Machine-learning estimates, not calculations

ML-estimated r2SCAN+rVV10 gives a Li(110)/MgB7(011) junction (remark: this method failed a lab check: work of separation) a work of separation (WoS) of 2.58 J m-2.
ML-estimated r2SCAN+rVV10 gives an Ag2SeO4(011)/SrN6(011) junction a work of separation (WoS) of 0.78 J m-2.
ML-estimated r2SCAN+rVV10 gives a BaAg5(11-21)/Nb5Te4(110) junction a work of separation (WoS) of 1.1 J m-2.
ML-estimated r2SCAN+rVV10 gives an Y2BiO2(103)/MnIr(110) junction a work of separation (WoS) of 2.17 J m-2.